{"compound": "Na2NiCoF6", "space_group": "P21/c", "method": "ML-r2SCAN+U", "spacing of the two lowest conduction bands in the spin channel of the CBM [eV]": 0.01}